{"compound": "Tc", "space_group": "Im-3m", "system": "dilute Cu solute", "method": "ML-r²SCAN", "heat of solution from its element [eV]": 0.48}
{"compound": "titanium carbide", "space_group": "#225", "system": "C_i diffusion, path: the easiest", "method": "ML-r²SCAN on a learned potential's paths", "migration barrier [eV]": 0.33}
{"compound": "BeInHf3", "space_group": "#40", "method": "ML-r²SCAN", "plasma frequency [eV]": 3.43}
{"compound": "Re(0001)/ML PtSe2 junction", "method": "ML-r²SCAN+rVV10 with HSE06 band edges", "remark": "this method failed a lab check", "electron barrier [eV]": 1.05}
{"compound": "SnAu2BaSe4", "space_group": "#23", "method": "ML-r²SCAN+rVV10", "electron effective mass [electron masses]": 0.42}
{"compound": "AgMn4Sc", "space_group": "#216", "method": "ML-r²SCAN", "plasma frequency [eV]": 1.93}
{"compound": "BP(110) covered by VPd2", "method": "ML-r²SCAN", "interface energy [J/m²]": 1.20}
{"compound": "amorphous SiO2/HfO2 with a mixed-oxide dipole layer (75% Sr, 25% La)", "method": "ML-r²SCAN", "remark": "a learned potential made the glass; this method failed a lab check; the HfO2 is largely crystalline", "threshold shift [V]": -1.059}
{"compound": "V2RuIr", "space_group": "Cmcm", "method": "ML-r²SCAN+rVV10", "bulk modulus [GPa]": 278}
{"compound": "VMoGaC", "space_group": "P-6m2", "method": "ML-r²SCAN", "formation energy [eV per atom]": -0.36}
{"compound": "GaAl3CaTe4Se3", "space_group": "#158", "method": "ML-r²SCAN+rVV10", "electron effective mass [electron masses]": 0.272}
{"compound": "P-3m1 MgCl2(0001) on Cmcm Al2TiO5(010)", "method": "ML-r²SCAN+rVV10 with HSE06 band edges", "valence offset (film less substrate) [eV]": 0.10}